Predictions of a model fitted to DFT for real and hypothetical materials.

We ran ML-HSE on Rb2CaNiF6 in P-43m and found that its estimated band gap is 6.6 eV.

When LaPd2SnSb in P4/nmm is calculated with ML-HSE, the estimated band gap is 0.0 eV.

We ran ML-HSE on cubic HfV$_{2}$O$_{7}$ in Pa$\bar{3}$, no. 205 and found that its estimated band gap is 4.2 eV.

We ran ML-DD-RSH-CAM with spin-orbit coupling on Tl$_{2}$MgCdInTa$_{3}$O$_{14}$ in P$\bar{1}$, no. 2 and found that its estimated band gap is 3.5 eV.

When Ni$_{2}$HfTe$_{2}$ in Pnma, no. 62 is calculated with ML-HSE, the estimated band gap is 0.0 eV.

When Na$_{2}$TiO$_{2}$S in C2/c, no. 15 is calculated with ML-G0W0 with spin-orbit coupling, the estimated band gap is 4.7 eV.

When KNaI$_{4}$O$_{11}$ in P$\bar{6}$2m, no. 189 is calculated with ML-HSE, the estimated band gap is 4.4 eV.

When ScGa$_{3}$O$_{6}$ in Pna2$_{1}$, no. 33 is calculated with ML-HSE, the estimated band gap is 4.9 eV.

When Ti$_{3}$NbSe$_{8}$ in R$\bar{3}$m, no. 166 is calculated with ML-HSE, the estimated band gap is 0.0 eV.

When HgC$_{4}$N$_{2}$H$_{4}$Br$_{2}$ in P$\bar{1}$, no. 2 is calculated with ML-HSE, the estimated band gap is 3.1 eV.

When SrPrCo2O5 in P4/mmm is calculated with ML-HSE (remark: 4f levels left out), the estimated band gap is 0.0 eV.

When KCl$_{5}$ in P$\bar{1}$, no. 2 is calculated with ML-HSE, the estimated band gap is 3.5 eV.

When MgIrHfO$_{6}$ in P4$_{2}$nm, no. 102 is calculated with ML-HSE, the estimated band gap is 1.5 eV.

We ran ML-HSE on C$_{6}$H$_{14}$F$_{4}$Br$_{2}$O$_{2}$Zr in P$\bar{1}$, no. 2 and found that its estimated band gap is 5.3 eV.

When cubic pyrochlore Sc$_{2}$Ge$_{2}$O$_{7}$ is calculated with ML-HSE, the estimated band gap is 5.5 eV.

When Ba2Ac10Bi6Te19 in P3m1 is calculated with ML-HSE, the estimated band gap is 0.5 eV.

When Sr$_{3}$Li$_{6}$Al$_{6}$RuO$_{18}$ in P$\bar{1}$, no. 2 is calculated with ML-HSE, the estimated band gap is 2.3 eV.

When Sr4NiO5 in R-3m is calculated with ML-HSE, the estimated band gap is 4.2 eV.

When YBO$_{3}$ in P$\bar{1}$, no. 2 is calculated with ML-HSE, the estimated band gap is 7.0 eV.

When Ba$_{6}$Al$_{2}$GaSi$_{3}$N$_{3}$ in P$\bar{1}$, no. 2 is calculated with ML-HSE, the estimated band gap is 0.0 eV.

When Zn$_{2}$TeCl$_{2}$ in P3m1, no. 156 is calculated with ML-HSE, the estimated band gap is 2.5 eV.

We ran ML-HSE on Mn$_{2}$PbH$_{4}$Br in P$\bar{4}$m2, no. 115 and found that its estimated band gap is 2.1 eV.

When Hg$_{2}$SiTe$_{2}$Se$_{2}$ in C2, no. 5 is calculated with ML-HSE, the estimated band gap is 1.3 eV.

We ran ML-HSE on Pu$_{2}$PaRuCl$_{12}$ in P31c, no. 159 and found that its estimated band gap is 1.6 eV.